Estimates from a network trained on simulations for real and hypothetical materials (not calculations):

When CsAl3Si2F18 in P-3m1 is calculated with ML-r²SCAN, the bulk modulus B_0 is 32 GPa.